Estimates from a network trained on simulations for possibly hypothetical materials.

| crystal | symmetry | system | method | close anti-site pair energy [eV] |
|---|---|---|---|---|
| tetragonal Zr5Si3 | #140 | Si and Zr on each other's sites, charge: 0 | ML-r2SCAN meta-GGA | 3.8 |